Machine-learning estimates, not calculations

* NiGe(001)/Ti$_9$Se$_2$(100) stack: estimated r²SCAN+rVV10 work of separation 4.09 J/m²
* Mo$_3$Al$_2$C(100)/ZrN(100) stack: estimated r²SCAN+rVV10 work of separation 2.69 J/m²
* C2/m TaSb2(20-1) on P6/mmm LaCu2(0001): estimated r²SCAN+rVV10 work of separation 2.09 J/m²
* PbWO$_4$(001)–Na(110) interface: estimated r²SCAN+rVV10 (remark: this method failed a lab check: a work of adhesion's change between two substrates) work of separation 0.8 J/m²
* Fm-3m ThGe(100) on Pn-3m Cu2O(110): estimated r²SCAN+rVV10 (remark: this method failed a lab check: work of separation) work of separation 2.38 J/m²
* Pm-3n Nb3Au(111) on Im-3m Fe(111): estimated r²SCAN+rVV10 work of separation 5.47 J/m²
* Co$_2$MnAl(111)/Bi$_2$O$_2$S(021) stack: estimated r²SCAN+rVV10 (remark: this method failed a lab check: work of separation) work of separation 2.11 J/m²
* ZrSi$_2$(010)/WC(10-11) stack: estimated r²SCAN+rVV10 work of separation 4.88 J/m²
* CoGa$_3$(100)/Au(100) stack: estimated r²SCAN+rVV10 work of separation 2.45 J/m²
* NiAl(110)/SiO$_2$(100) (P4$_1$2$_1$2) stack: estimated r²SCAN+rVV10 (remark: this method failed a lab check: work of separation) work of separation 2.15 J/m²
* CuBS$_2$(110)/BAsO$_4$(100) stack: estimated r²SCAN+rVV10 work of separation 0.32 J/m²
* Sr(001) on YF3(001) (β-YF3 structure): estimated r²SCAN+rVV10 (remark: this method failed a lab check: a work of adhesion's change between two substrates) work of separation 0.77 J/m²
* V$_6$Si$_5$(110)/Sr(10-10) stack: estimated r²SCAN+rVV10 work of separation 2.15 J/m²
* TaAs(101)/KBr(110) stack: estimated r²SCAN+rVV10 (remark: this method failed a lab check: work of separation) work of separation 0.39 J/m²
* PtAl(110)/cubic CuI(110) stack: estimated r²SCAN+rVV10 (remark: this method failed a lab check: work of separation) work of separation 1.01 J/m²
* Nb$_3$B$_4$(001)/NiSb$_2$(010) stack: estimated r²SCAN+rVV10 work of separation 2.71 J/m²